At the ML-r²SCAN+rVV10 level, LaThSb2Te2 in P4/nmm shows a K0 of 68 GPa.